# Output of a DFT surrogate for possibly hypothetical materials

crystal & functional & remark & formation energy E_f [eV/atom] \\
\hline
glassy HfZrGeOx (Hf:Zr:Ge = 79:13:8) & ML-r²SCAN+rVV10 & a learned potential made the glass & -3.57 \\